Output of a DFT surrogate for materials that may not exist (not calculations)

formula & symmetry & case & theory & remark & charge-state transition level (+1/0) under the CBM [eV] \\
\hline
Sr$_3$In$_2$P$_4$ & Pnnm, #58 & Dy-on-Sr substitution (Dy$_{Sr}$) & ML-HSE06 & further charges may be stable; 4f levels left out & 0.0 \\
Y$_3$O$_4$Br & Cmcm, #63 & S-on-Br substitution (S$_{Br}$) & ML-DD-RSH-CAM & further charges may be stable & 5.5 \\
Li(CH3)BH4 & Pnma & H vacancy & ML-HSE06 & further charges may be stable & 3.7 \\
InGaAs2 & P-4m2 & Si on Ga's site & ML-r²SCAN+rVV10 with HSE06 band edges & further charges may be stable & 0.0 \\
Y$_3$CuO$_6$ & P-1, #2 & H at an interstitial site (H$_{i}$) & ML-HSE06 & further charges may be stable & 1.0 \\
Li$_2$CN$_2$ & I4/mmm, #139 & Ni-on-Li substitution (Ni$_{Li}$) & ML-r²SCAN with HSE06 band edges & further charges may be stable & 2.6 \\
Mg$_6$TiO$_8$ & Fm-3m, #225 & Al-on-Mg substitution (Al$_{Mg}$) & ML-r²SCAN with HSE06 band edges & further charges may be stable & 0.9 \\
Ca$_6$GaN$_5$ & P6$_3$/mcm, #193 & Si-on-Ga substitution (Si$_{Ga}$) & ML-r²SCAN with HSE06 band edges & further charges may be stable & 0.0 \\